# Values estimated by a neural network (not simulated directly)

crystal	space group	theory	ħω_p,min [eV]
ScGa2Au4	Cmmm	ML-r²SCAN	5.12
Ca9Cr6NiAs27Rh6	P3m1	ML-r²SCAN	0.73
Ag1 Ca2 Fe3 Ga7 Zn4	P-4m2	ML-r²SCAN	1.77
Mg3Rh2Pt	P-3m1	ML-r²SCAN	5.94
B4 Mn2 W1	Imm2	ML-r²SCAN	3.96
Al6 Co1 Fe5 Pd4 Pt2	Pmmm	ML-r²SCAN	3.71
Mo1 Rh5 Ti6	Cmmm	ML-r²SCAN	3.69
Ba1 Co1 Pa4 Rh5 Zr2	P2/m	ML-r²SCAN	1.71
Ac1 Pd2 Zn5	Immm	ML-r²SCAN	4.45
Al1 As2 Sr2	P4/mbm	ML-r²SCAN	2.20
Cu4 Ho2 Mn4 Zn1	P4/mmm	ML-r²SCAN	1.71
Mo2 Ni3 Zn1	P4/mmm	ML-r²SCAN	4.47